Properties predicted by machine learning for possibly hypothetical materials

We ran an ML model of a dielectric-dependent hybrid with spin–orbit coupling on the Sr0.5Pb0.5Zr0.75Ti0.25O3/Ba0.5Pb0.5TiO3 interface, coherently strained to (001)-oriented SrTiO3 (remark: this method failed a lab check) and found that its valence band offset (Sr0.5Pb0.5Zr0.75Ti0.25O3 relative to Ba0.5Pb0.5TiO3) is 0.08 eV.